Surrogate-model predictions

| Compound | Space group | System | Method | Remark | Result |
|---|---|---|---|---|---|
| monoclinic HfO2 | - | La_Hf–Be_Hf pair | ML-HSE | shallow levels aren't counted | (+/0) thermodynamic transition level above the valence band edge 0.49 eV |
| alpha-quartz SiO2 | P3221 | C_O–Be_Si pair | surrogate HSE | shallow levels aren't counted | (2-/4-) thermodynamic transition level above the valence band edge 6.95 eV |
| m-ZrO2 | - | In_Zr–Ge_Zr pair | ML-estimated HSE | shallow levels aren't counted | (0/-) thermodynamic transition level above the valence band edge 0.86 eV |
| β-Ga2O3 | C2/m | Mg on Ga's site next to Mo on Ga's site | estimated HSE | shallow levels aren't counted | (+/0) thermodynamic transition level above the valence band edge 2.45 eV |
| alpha-Al2O3 | - | O_i–Cl_i pair | ML-estimated HSE | shallow levels aren't counted | (+/0) thermodynamic transition level above the valence band edge 3.11 eV |
| HfZrO4 | Pc | K on Hf's site next to interstitial Co, an ordered alloy | ML-predicted HSE | shallow levels aren't counted | (2+/+) thermodynamic transition level above the valence band edge 1 eV |
| Si | - | Li_i–Bi_Si pair | ML-HSE | shallow levels aren't counted | (+/0) thermodynamic transition level above the valence band edge 0.94 eV |
| anatase TiO2 | I41/amd | Mo on Ti's site next to Ti on O's site | ML-predicted HSE | shallow levels aren't counted | (2+/0) thermodynamic transition level above the valence band edge 3.2 eV |
| cassiterite (SnO2) | - | Si_Sn–P_O pair | ML-estimated HSE | shallow levels aren't counted | (5+/3+) thermodynamic transition level above the valence band edge 1.16 eV |